Surrogate-model predictions

1. fluorite calcium fluoride, La_Ca-Ag_Ca associate: ML-predicted HSE06 (remark: shallow levels aren't counted) E(2+/+) - E_VBM 0.83 eV
2. zinc-blende aluminum arsenide [F-43m, No. 216], V_As-Cd_Al associate: ML-predicted HSE06 (remark: shallow levels aren't counted) acceptor ionization energy (0/−) 1.66 eV
3. cubic indium oxide [Ia-3, No. 206], P hopping between interstitial positions, bixbyite, 3+ charge state: surrogate r2SCAN migration barrier 1.68 eV
4. 4H-silicon carbide [P6_3mc, No. 186], Zr_C-Ti_C associate: ML-HSE06 (remark: shallow levels aren't counted) E(+/0) - E_VBM 1.6 eV
5. tetragonal zirconium silicate [I4_1/amd, No. 141], Ga hopping between interstitial positions, zircon-type, 1- charge state: ML-r2SCAN migration barrier 0.48 eV
6. Al2O3 [R-3c], Fe migration by the vacancy mechanism, corundum, on Al's site, paired with a vacancy of Al, charge -1: ML-predicted HSE06 migration barrier 2.68 eV
7. cubic magnesium oxide [Fm-3m, No. 225], S_O-C_O associate: ML-HSE06 pair binding energy (Fermi level at the conduction band minimum, positive means attraction) 0.49 eV
8. hexagonal cobalt [P6_3/mmc, No. 194], K–vacancy pair moving on the Co sublattice, hcp: ML-predicted r2SCAN migration barrier 1.62 eV